Learned estimates of DFT results for possibly hypothetical materials (not first-principles results):

According to ML-r²SCAN with HSE06 band edges, Li on Mg's site in MgSiO3 (R-3) (remark: further charges may be stable) has a (0/-1) thermodynamic transition level above the valence band edge of 1.63 eV. According to ML-DFT-r2SCAN, CuPd3 (Pm-3m) has an estimated bandgap energy of 0.00 eV. At the ML-r²SCAN+rVV10 level, HfTlS2Cl (P21/m) shows a hole effective mass of 0.70 m_0. At the ML-r²SCAN with HSE06 band edges level, ZnSe(001) with a NbRh3 overlayer (remark: this method failed a lab check) shows an n-type SBH of 1.26 eV. At the ML-DFT-HSE06 level, a neutral oxygen vacancy in Ga4CaO7 (C2/c) (O-rich) shows an E_f of 3.96 eV. At the ML-PBE0 level, CaMnZrO5 (C2/c) shows an estimated bandgap energy of 4.27 eV. According to ML-DFT-r2SCAN, HfMgLa (P-62m) has an E_f of 0.08 eV per atom. At the ML-DFT-r2SCAN level, amorphous In0.58Hf0.33Ba0.09O1.62 (remark: a learned potential made the glass) shows an εs of 16.8. At the ML-r²SCAN+rVV10 level, the LuSb15F48 (31-1) surface (Cm) shows a specific surface energy of 0.31 J m-2. At the ML-r²SCAN+rVV10 level, TlSeS (Cmcm) shows a plasma frequency of 3.50 eV. At the ML-DFT-r2SCAN level, the (31-1) surface of ZnAl4O7 (C2/c) shows a specific surface energy of 1.41 J m-2. At the ML-DFT-HSE06 level, Zn6Hg2As2Se5 (P2/c) shows an estimated bandgap energy of 1.20 eV. According to an ML model of a dielectric-dependent hybrid + spin-orbit coupling, the SrSn0.75Ge0.25O3/K0.5Ag0.5Ta0.75Sb0.25O3 interface, strained to BScO3 (001) (remark: this method failed a lab check) has a conduction band discontinuity ΔEc (positive if higher in K0.5Ag0.5Ta0.75Sb0.25O3) of -0.02 eV. According to ML-DFT-r2SCAN, amorphous SiO2/HfO2 with an oxide layer of 75% Gd and 25% Y (remark: a learned potential made the glass; this method failed a lab check; the HfO2 is largely crystalline) has a ΔVth of -0.439 V. According to an ML model of the study of a defect (r²SCAN, against HSE06's band edges), a copper dopant on a silicon site in ordered Mg0.5Cd0.5SiP2 (I-4) (remark: further charges may be stable) has a ΔHf of the defect at EF = E_VBM + Eg/2 in its most favorable growth limit of 2.25 eV. At the ML-DFT-HSE06 level, InScTeO6 (P-31c) shows a high-frequency dielectric constant ε∞ of 3.83. At the ML-r²SCAN+rVV10, without spin-orbit coupling, averaged at 300 K, over all directions level, BiSbTe4 (Cm) shows a mean hole effective mass mh* of 0.235 m_0. According to ML-r²SCAN+rVV10, P42/mnm MgF2(110) on R-3m CaCN2(01-12) (remark: this method failed a lab check) has a work of separation W_sep of 0.75 J m-2. At the ML-r²SCAN+U and HSE06 level, AlCrZn2O6 (P1) shows a static εr of 22.4. According to ML-r²SCAN+rVV10, amorphous Sn49As35W9Y7 oxide (remark: a learned potential made the glass) has an energy of formation of -1.85 eV per atom. At the ML-DFT-r2SCAN level, YSi3 (R-3) shows a plasma frequency of 2.79 eV. According to ML-r²SCAN+rVV10, a dilute solid solution of germanium in C (P63/mmc) has a ΔH_sol (elemental solute reference) of 6.00 eV. At the ML-r²SCAN with HSE06 band edges level, Ga2AsP(110) with an YC2 overlayer (remark: this method failed a lab check) shows an n-type SBH of 0.95 eV. At the ML-DFT-r2SCAN level, Pd3In28Mg2La6 (F-43m) shows an estimated bandgap energy of 0.00 eV.